{"formula": "Ni3Ga4TlSb4O24", "sg": "P-31c, trigonal", "xc": "ML-r2SCAN meta-GGA", "SOC-corrected formation energy [eV/atom]": -1.37}
{"formula": "Ba2GeSbSe5", "sg": "Cmc2_1, orthorhombic", "xc": "ML-r2SCAN+rVV10", "SOC-corrected formation energy [eV/atom]": -1.26}
{"formula": "Zr2NiPt9", "sg": "P4/mmm", "xc": "ML-r2SCAN meta-GGA", "SOC-corrected formation energy [eV/atom]": -0.73}
{"formula": "ScCdSn", "sg": "Cmmm", "xc": "ML-r2SCAN+rVV10", "SOC-corrected formation energy [eV/atom]": -0.42}
{"formula": "Co2Y2La", "sg": "C2/c, monoclinic", "xc": "ML-r2SCAN meta-GGA", "SOC-corrected formation energy [eV/atom]": -0.01}
{"formula": "Al3AgPt2La3", "sg": "P-62m, hexagonal", "xc": "ML-r2SCAN meta-GGA", "SOC-corrected formation energy [eV/atom]": -0.85}
{"formula": "SnSO3", "sg": "Pnma, orthorhombic", "xc": "ML-r2SCAN meta-GGA", "SOC-corrected formation energy [eV/atom]": -1.28}
{"formula": "CuMoCoFe", "sg": "I-4m2, tetragonal", "xc": "ML-r2SCAN meta-GGA", "SOC-corrected formation energy [eV/atom]": 0.14}
{"formula": "Pt4Sc7Al3", "sg": "C2/m, monoclinic", "xc": "ML-r2SCAN meta-GGA", "SOC-corrected formation energy [eV/atom]": -0.95}
{"formula": "Sr6LaMg4Bi10", "sg": "P4mm", "xc": "ML-r2SCAN+rVV10", "SOC-corrected formation energy [eV/atom]": -0.82}
{"formula": "La4V2SnMo2P5", "sg": "Cm", "xc": "ML-r2SCAN meta-GGA", "SOC-corrected formation energy [eV/atom]": -1.04}
{"formula": "Zr4N3", "sg": "R3m", "xc": "ML-r2SCAN meta-GGA", "SOC-corrected formation energy [eV/atom]": -1.67}
{"formula": "KSnO(PO4)", "sg": "Pna21", "xc": "ML-r2SCAN meta-GGA", "SOC-corrected formation energy [eV/atom]": -2.28}
{"formula": "Pt4Bi8MgCa3", "sg": "P-3m1, trigonal", "xc": "ML-r2SCAN meta-GGA", "SOC-corrected formation energy [eV/atom]": -0.51}
{"formula": "BiAu3Ba4", "sg": "I4/mmm, tetragonal", "xc": "ML-r2SCAN meta-GGA", "SOC-corrected formation energy [eV/atom]": -0.84}
{"formula": "HfIrLa3", "sg": "C2/m, monoclinic", "xc": "ML-r2SCAN meta-GGA", "SOC-corrected formation energy [eV/atom]": -0.37}